| Crystal | Space group | Theory | E_coh per atom [eV atom⁻¹] |
|---|---|---|---|
| Ti₃Tl | Fm3̄m, #225 | ML-r²SCAN | 4.02 |
| SnSiSe3 | P21/c | ML-r²SCAN | 3.63 |
| Na₂Mg₂UO₆ | C2/m, #12 | ML-r²SCAN | 5.33 |
| CaY₂ThTe₆ | P3̄1m, #162 | ML-r²SCAN | 4.62 |
| ZrAu₂Pb₂ | Pnma, #62 | ML-r²SCAN | 3.90 |
| SrLa₃Mn₃AlGe₄Ga₁₂ | P1, #1 | ML-r²SCAN | 3.60 |
| YMg3Zr12C4 | P3m1 | ML-r²SCAN | 5.84 |
| Co₅SiP₂ | Cm, #8 | ML-r²SCAN+rVV10 | 4.98 |
| BaAlGe₂C | I4̄2m, #121 | ML-r²SCAN | 4.41 |
| Sc₃Zr₃Si₂As₄O₂₄Cl | P1, #1 | ML-r²SCAN+rVV10 | 6.03 |
| C₁₀H₁₆Cl₅Cu₃N₄O₂ | C2/c, #15 | ML-r²SCAN+rVV10 | 4.32 |
| CaYAuSe3 | P21/m | ML-r²SCAN+rVV10 | 4.73 |